# Output of a DFT surrogate for real and hypothetical materials (not simulated directly)

amorphous Ta2Se5 on GaAs was studied in ML-r²SCAN with hybrid band edges (remark: a learned potential made the glass; this method failed a lab check), where its conduction band offset (Ta<sub>2</sub>Se<sub>5</sub> relative to GaAs) equals 1.04 eV.
the interface between amorphous Zr<sub>0.9</sub>B<sub>0.1</sub>O<sub>1.95</sub> and monolayer WS<sub>2</sub> was studied in ML-r²SCAN with hybrid band edges (remark: a learned potential made the glass; this method failed a lab check), where its conduction band offset (Zr<sub>0.9</sub>B<sub>0.1</sub>O<sub>1.95</sub> relative to WS<sub>2</sub>) equals 1.42 eV.
the interface between amorphous Nb<sub>0.8</sub>Ba<sub>0.2</sub>O<sub>2.2</sub> and monolayer MoSe<sub>2</sub> was studied in ML-r²SCAN with hybrid band edges (remark: a learned potential made the glass; this method failed a lab check), where its conduction band offset (Nb<sub>0.8</sub>Ba<sub>0.2</sub>O<sub>2.2</sub> relative to MoSe<sub>2</sub>) equals 0.64 eV.
amorphous Y0.9La0.1O1.5 on Si was studied in ML-r²SCAN with hybrid band edges, after melting in r²SCAN (remark: this method failed a lab check), where its conduction band offset (Y<sub>0.9</sub>La<sub>0.1</sub>O<sub>1.5</sub> relative to Si) equals 1.63 eV.
Within ML-r²SCAN with hybrid band edges, amorphous B0.8Al0.2O1.5 on InGaAs2 (remark: a learned potential made the glass; this method failed a lab check) is found to have a conduction band offset (B<sub>0.8</sub>Al<sub>0.2</sub>O<sub>1.5</sub> relative to InGaAs<sub>2</sub>) of 4.91 eV.
Within ML-r²SCAN with hybrid band edges, amorphous Si0.8Al0.2O0.76N0.76 on GaN (remark: a learned potential made the glass; this method failed a lab check) is found to have a conduction band offset (Si<sub>0.8</sub>Al<sub>0.2</sub>O<sub>0.76</sub>N<sub>0.76</sub> relative to GaN) of 2.90 eV.
the interface between amorphous Hf<sub>0.6</sub>Sm<sub>0.4</sub>O<sub>1.1</sub>N<sub>0.47</sub> and GaN was studied in ML-r²SCAN with hybrid band edges (remark: a learned potential made the glass; this method failed a lab check; 4f levels left out), where its conduction band offset (Hf<sub>0.6</sub>Sm<sub>0.4</sub>O<sub>1.1</sub>N<sub>0.47</sub> relative to GaN) equals 1.16 eV.
Within ML-r²SCAN with hybrid band edges, the interface between amorphous Nb<sub>2</sub>S<sub>5</sub> and InP (remark: a learned potential made the glass; this method failed a lab check) is found to have a conduction band offset (Nb<sub>2</sub>S<sub>5</sub> relative to InP) of 1.29 eV.